Machine-learning estimates, not calculations

O occupying one Si site directly beside Y at a site normally held by C in 4H-SiC was studied in ML-predicted HSE06 (remark: shallow levels aren't counted), where its 0/-1 ionization level above the VBM equals 2.13 eV.